Machine-learning estimates, not calculations

wurtzite GaN (P63mc), Be on Ga's site next to Hf on Ga's site by surrogate HSE06 -> pair binding energy (positive if bound) for Fermi energy at mid-gap 0.59 eV
cubic SiC (F-43m, cubic), diffusion of the Y_{Si}-Va_{Si} complex, 3C, -1 charge state by ML-HSE06 -> migration barrier 5.04 eV
zinc-blende SiGe (F-43m), Ta on Si's site next to interstitial C, an ordered alloy by estimated HSE06 -> pair binding energy (positive if bound) for Ta_{Si}^+ + C_{i}^0 → (Ta_{Si}-C_{i})^+ 0.71 eV
cubic diamond (C), Pd–Li defect pair (Pd_{C}–Li_{i}) by ML-HSE06 -> pair binding energy (positive if bound) for Pd_{C}^2- + Li_{i}^+ → (Pd_{C}-Li_{i})^- 4.33 eV
orthorhombic hafnium oxide HfO2 (Pca2_1, orthorhombic), interstitial Te diffusion, polar orthorhombic, neutral by ML-estimated HSE06 -> migration barrier 1.08 eV
wurtzite AlN (P63mc), O on N's site next to interstitial C by ML-predicted HSE06 -> pair binding energy (positive if bound) for O_{N}^+ + C_{i}^2- → (O_{N}-C_{i})^- 2.5 eV
m-ZrO2, Ga–Fe defect pair (Ga_{Zr}–Fe_{i}) by ML-HSE06 -> pair binding energy (positive if bound) for neutral defects 3.76 eV
β-Ga2O3 (C2/m, monoclinic), Ag–Cr defect pair (Ag_{Ga}–Cr_{i}) by ML-estimated HSE06 (remark: shallow levels aren't counted) -> transition level ε(3+/2+) measured down from the CBM 3.78 eV
theta-Al2O3, Cd–vacancy defect pair (CdAl–VO) by estimated HSE06 -> pair binding energy (positive if bound) for Cd_{Al}^- + Va_{O}^0 → (Cd_{Al}-Va_{O})^- 1.4 eV
hexagonal beryllium oxide BeO (P6_3mc, hexagonal), diffusion of the Hf_{Be}-Va_{Be} complex, wurtzite, -2 charge state by ML-predicted r2SCAN -> migration barrier 2.42 eV
beta-Si3N4, Ag–Be defect pair (AgSi–BeSi) by estimated HSE06 (remark: shallow levels aren't counted) -> transition level ε(0/−) measured from the VBM 0.9 eV
h-BN (P63/mmc), Na on B's site next to Si on N's site by ML-HSE06 -> pair binding energy (positive if bound) for Na_{B}^0 + Si_{N}^2+ → (Na_{B}-Si_{N})^2+ 6.38 eV